W(110) on BaO(001) | ML-r²SCAN+rVV10 with HSE06 band edges | φBn: 0.45 eV
Cu(001) on rutile-structured TiO₂(100) | ML-r²SCAN+rVV10 with HSE06 band edges | φBn: 0.28 eV
Ga(010) on YTaO₄(010) | ML-r²SCAN+rVV10 with HSE06 band edges | φBn: 1.04 eV
Tl(0001) on CaWO₄(112) | ML-r²SCAN+rVV10 with HSE06 band edges | φBn: 0.93 eV
Ta(110) on SnO₂(110) | ML-r²SCAN+rVV10 with HSE06 band edges | φBn: -0.49 eV
In(101) on YF3(111) (β-YF3 structure) | ML-r²SCAN+rVV10 with HSE06 band edges | φBn: 3.81 eV
Pb(001) on CaTiO3(100) (orthorhombic perovskite structure) | ML-r²SCAN+rVV10 with HSE06 band edges | φBn: 0.23 eV
Nb(110) on β-gallia-structured Ga₂O₃(010) | ML-r²SCAN+rVV10 with HSE06 band edges | φBn: 0.52 eV
Cu₃Au(111) on CaWO₄(112) | ML-r²SCAN+rVV10 with HSE06 band edges | φBn: 1.51 eV
Hf(0001) on GaN(112̄0) | ML-r²SCAN+rVV10 with HSE06 band edges | φBn: 0.83 eV
Zn(0001) on Sr-ended SrHfO₃(010) | ML-r²SCAN+rVV10 with HSE06 band edges | φBn: 2.36 eV
Ag(001) on NaTaO₃(001) | ML-r²SCAN+rVV10 with HSE06 band edges | φBn: 0.21 eV
Os(0001) on LiTaO3(11−20) (lithium niobate structure) | ML-r²SCAN+rVV10 with HSE06 band edges | φBn: 1.81 eV
Hf(0001) on In2O3(0001) (corundum structure) | ML-r²SCAN+rVV10 with HSE06 band edges | φBn: -0.68 eV
Ta(110) on AlPO₄(101̄2) | ML-r²SCAN+rVV10 with HSE06 band edges | φBn: 2.82 eV
Mg(0001) on InTaO₄(010) | ML-r²SCAN+rVV10 with HSE06 band edges | φBn: 1.08 eV
Al(001) on LaScO₃(100) | ML-r²SCAN+rVV10 with HSE06 band edges | φBn: 1.67 eV
CuZn(110) on CaCO₃(101̄4) | ML-r²SCAN+rVV10 with HSE06 band edges | φBn: 3.71 eV
Re(0001) on Sn-ended CaSnO₃(010) | ML-r²SCAN+rVV10 with HSE06 band edges | φBn: 1.20 eV
Os(0001) on YAlO₃(001) | ML-r²SCAN+rVV10 with HSE06 band edges | φBn: 3.67 eV
In(101) on β-gallia-structured Al₂O₃(100) | ML-r²SCAN+rVV10 with HSE06 band edges | φBn: 2.43 eV
CoAl(110) on SrO-ended SrTiO₃(001) | ML-r²SCAN+rVV10 with HSE06 band edges | φBn: 0.89 eV
Ag(111) on LaOBr(001) (matlockite structure) | ML-r²SCAN+rVV10 with HSE06 band edges | φBn: 1.36 eV
Al(001) on BeO(101̄0) | ML-r²SCAN+rVV10 with HSE06 band edges | φBn: 4.64 eV
Re(0001) on polar orthorhombic hafnia-structured HfO₂(210) | ML-r²SCAN+rVV10 with HSE06 band edges | φBn: 2.53 eV
Sb(0001) on YF₃(010) | ML-r²SCAN+rVV10 with HSE06 band edges | φBn: 3.97 eV
CuAu(101) on LiGaO₂(100) | ML-r²SCAN+rVV10 with HSE06 band edges | φBn: 2.14 eV
RuAl(110) on BeO(112̄0) | ML-r²SCAN+rVV10 with HSE06 band edges | φBn: 5.15 eV
Ir(001) on AlPO4(10−12) (berlinite structure) | ML-r²SCAN+rVV10 with HSE06 band edges | φBn: 3.45 eV
Pd(111) on MoO3(100) (molybdite structure) | ML-r²SCAN+rVV10 with HSE06 band edges | φBn: 0.40 eV
Ru(0001) on Li₂SiO₃(100) | ML-r²SCAN+rVV10 with HSE06 band edges | φBn: 3.27 eV
Al₃Sc(111) on BaF₂(111) | ML-r²SCAN+rVV10 with HSE06 band edges | φBn: 2.48 eV